Estimates for ideal, clean interfaces

With ML-predicted r2SCAN+rVV10, we obtain for YGe<sub>3</sub>(010)/CsPbCl<sub>3</sub>(100) (remark: this method failed a lab check: work of separation) an ideal work of separation of 1.2 J m⁻². Calculations on CuGaTe<sub>2</sub>(110)/cubic CdSe(110) with ML-predicted r2SCAN+rVV10 yield an ideal work of separation of 0.9 J m⁻². Calculations on Cmcm ScSi(010) on Pnma PtGe(101) with ML-predicted r2SCAN+rVV10 yield an ideal work of separation of 2.6 J m⁻². With ML-predicted r2SCAN+rVV10, we obtain for Ti<sub>2</sub>InN(0001)/RbTbSe<sub>2</sub>(0001) (remark: this method failed a lab check: work of separation) an ideal work of separation of 0.6 J m⁻². Calculations on NbIr(101)/ZrSi<sub>2</sub>(001) with ML-predicted r2SCAN+rVV10 yield an ideal work of separation of 3.8 J m⁻². Calculations on the LaPO<sub>4</sub>(010)–Ce(001) interface with ML-predicted r2SCAN+rVV10 (remark: this method failed a lab check: a work of adhesion's change between two substrates) yield an ideal work of separation of 0.9 J m⁻². With ML-predicted r2SCAN+rVV10, we obtain for Pt<sub>2</sub>Si(112)/Fe<sub>3</sub>O<sub>4</sub>(100) an ideal work of separation of 1.8 J m⁻². Calculations on Ni<sub>3</sub>N(0001)/Pt<sub>3</sub>Te<sub>4</sub>(0001) with ML-predicted r2SCAN+rVV10 yield an ideal work of separation of 2.1 J m⁻².